Machine-learning estimates for known or invented materials (not first-principles results).

ML-r²SCAN+U shifted to the HSE06 gap gives RbCrGeO4 (Pm) an estimated E_onset − Eg of 0.39 eV.